Estimated by a model fitted to DFT

Task: estimate the surrogate r2SCAN+rVV10 result for Ibam Ba2ZnAs2(010) on Fm-3m MgO(100).
Answer: work of separation 0.5 J/m²

Task: estimate the surrogate r2SCAN+rVV10 result for Pm-3n Nb3Au(100) on F-43m BN(100) (remark: this method failed a lab check: work of separation).
Answer: work of separation 4.4 J/m²

Task: estimate the surrogate r2SCAN+rVV10 result for Rb2SnCl6(111) [Fm-3m] covered by In(101) [I4/mmm] (remark: this method failed a lab check: work of separation).
Answer: work of separation 0.2 J/m²

Q: What does surrogate r2SCAN+rVV10 give for BAs(110) [F-43m] covered by ThRh3(110) [Pm-3m] (remark: this method failed a lab check: work of separation)?
A: The work of separation is 3.2 J/m².

Q: What does surrogate r2SCAN+rVV10 give for CoAsS(010) [Pca21] covered by AgLaOS(001) [P4/nmm]?
A: The work of separation is 1.1 J/m².

Q: What does surrogate r2SCAN+rVV10 give for Au(100) [Fm-3m] covered by ZrPtGe(100) [Pnma]?
A: The work of separation is 3.5 J/m².

Q: What does surrogate r2SCAN+rVV10 give for a Pt3Sn(111)/tetragonal zirconia-type HfO2(101) stack (remark: this method failed a lab check: a work of adhesion's change between two substrates)?
A: The work of separation is 0.9 J/m².

Q: What does surrogate r2SCAN+rVV10 give for SrZnO2(100) [Pnma] covered by TaN(10-10) [P-6m2] (remark: this method failed a lab check: work of separation)?
A: The work of separation is 1.1 J/m².

Q: What does surrogate r2SCAN+rVV10 give for MnPd(101) [P4/mmm] covered by ThRh3(100) [Pm-3m]?
A: The work of separation is 4.1 J/m².

Task: estimate the surrogate r2SCAN+rVV10 result for Fd-3m NdMg2(100) on Fm-3m InTe(100).
Answer: work of separation 1.8 J/m²

Q: What does surrogate r2SCAN+rVV10 give for KH(110) [Fm-3m] covered by YNiBi(110) [F-43m]?
A: The work of separation is 0.8 J/m².

Task: estimate the surrogate r2SCAN+rVV10 result for CaSO4(001) [Cmcm] covered by MnTe(0001) [P63/mmc].
Answer: work of separation 0.2 J/m²